Surrogate-model predictions

{"compound": "Sr(101̄0)/Cu₃Sn(021)", "method": "estimated r2SCAN+rVV10", "ideal work of separation (W_sep) [J m⁻²]": 1.9}
{"compound": "CoSi(100)/IrGe₄(101̄1)", "method": "estimated r2SCAN+rVV10", "ideal work of separation (W_sep) [J m⁻²]": 2.4}
{"compound": "Zr₂Si(001)/GaBO₃(101̄1)", "method": "estimated r2SCAN+rVV10", "remark": "this method failed a lab check: work of separation", "ideal work of separation (W_sep) [J m⁻²]": 2.7}
{"compound": "Li₃Sb(111)/Ga₂Te₅(100)", "method": "estimated r2SCAN+rVV10", "ideal work of separation (W_sep) [J m⁻²]": 0.5}
{"compound": "CoGa(110)/FeCo(110)", "method": "estimated r2SCAN+rVV10", "ideal work of separation (W_sep) [J m⁻²]": 4.5}
{"compound": "LaPd₃(100)/Mo₂B(001)", "method": "estimated r2SCAN+rVV10", "ideal work of separation (W_sep) [J m⁻²]": 4.1}
{"compound": "Ti₂AlN(0001)/YB₄(100)", "method": "estimated r2SCAN+rVV10", "ideal work of separation (W_sep) [J m⁻²]": 3}
{"compound": "RbAlF₄(111)/TiO₂(101) (P4₂/mnm)", "method": "estimated r2SCAN+rVV10", "ideal work of separation (W_sep) [J m⁻²]": 0.8}
{"compound": "PtSi(210)/Rh(001) interface", "method": "estimated r2SCAN+rVV10", "remark": "this method has passed no lab check, and failed one on pairs that react", "separation work [J m⁻²]": 4}
{"compound": "cubic BN(110)/ZnRh₂O₄(110)", "method": "estimated r2SCAN+rVV10", "ideal work of separation (W_sep) [J m⁻²]": 1.8}
{"compound": "V₃B₂(110)/SrIn₂P₂(101̄0)", "method": "estimated r2SCAN+rVV10", "remark": "this method failed a lab check: work of separation", "ideal work of separation (W_sep) [J m⁻²]": 2.2}
{"compound": "Nb₄O₅(201)/Ca₃GeO(110)", "method": "estimated r2SCAN+rVV10", "remark": "this method failed a lab check: work of separation", "ideal work of separation (W_sep) [J m⁻²]": 2}